{"compound": "(1 3 1) Hg₂SnF₆ surface", "space_group": "Cmce", "method": "ML-DFT-r2SCAN", "E_surf [J/m²]": 0.27}